All values below are estimates from a machine-learned model of what the named method would give, not calculations or measurements. Some random noise has been added.

For a defect pair in bixbyite In2O3 with Na substituting for In next to the Mo_i defect (remark: all defects neutral), the binding energy expected from ML-estimated HSE06 is 5.1 eV.
Within ML-estimated HSE06, the defect-defect binding energy for Hf0.5Zr0.5O2 in hafnia's polar orthorhombic form, with Hf and Zr in alternate (001) planes containing an empty O lattice site and Br at a site normally held by O as nearest neighbours (remark: all defects neutral) comes to 0.6 eV.
The ML-estimated HSE06 functional places the neutral-pair binding energy for monolayer WSe2 with a single Si atom replacing Se sitting right next to substitutional B on the W site at 1.9 eV.
For reference, the ML-estimated HSE06 association energy (energy released on pairing, with all species neutral) for a single P atom replacing Ga and a single Sb atom replacing Ga in adjacent positions in the zinc-blende GaAs lattice is about 0.4 eV.
In the ML-estimated HSE06 description of a defect pair in crystalline InGaZnO4, with Ga and Zn ordered in rows with one Na atom in place of a host Ga atom next to Ta occupying one In site, the pairing energy (isolated neutral defects minus neutral pair, positive if bound) is about 3.8 eV.
For substitutional O on the S site immediately neighbouring an adsorbed Pd atom in monolayer WS2, the neutral complex binding energy at the ML-estimated HSE06 level of theory is 0.9 eV.
Evaluating the binding energy (energy released when two neutral defects form a neutral pair) for an extra Hf atom between lattice sites paired with an interstitial Cl atom at nearest-neighbour distance in zinc-blende AlAs with ML-estimated HSE06 gives 2.0 eV.
The ML-estimated HSE06 result for the defect-pair binding energy (all species neutral, positive for attraction) of Ga on the Zn sublattice directly beside the Cl_i defect in wurtzite ZnO is 2.25 eV.
Evaluating the binding energy (neutral pair relative to its separate neutral parts, positive if bound) for Pt substituting for Sr in the first coordination shell of a vacancy on the O sublattice in SrTiO3 (I4/mcm) with ML-estimated HSE06 gives about 1.76 eV.
